ML-r²SCAN+rVV10 predicts that the HfSiS–monolayer PbI2 interface has a unrelaxed work of separation of 0.23 J/m². ML-r²SCAN+rVV10 gives monolayer PdS2 on Td-MoTe2 a unrelaxed work of separation of 0.28 J/m². ML-r²SCAN+rVV10 gives monolayer BiOCl on HfN(100) a unrelaxed work of separation of 1.18 J/m². ML-r²SCAN+rVV10 predicts that the Y(0001)–monolayer WSSe (S side down) interface has a unrelaxed work of separation of 2.24 J/m².